Estimated by a model fitted to DFT

c-In$_{2}$O$_{3}$, S-Sn pair ($\mathrm{S_{O}}$–$\mathrm{Sn_{In}}$) | ML-predicted HSE06 hybrid DFT | complex binding energy for $\mathrm{S_{O}}^{+2}$ + $\mathrm{Sn_{In}}^{+1}$ → ($\mathrm{S_{O}}$–$\mathrm{Sn_{In}}$)$^{+3}$ (positive = bound): -0.85 eV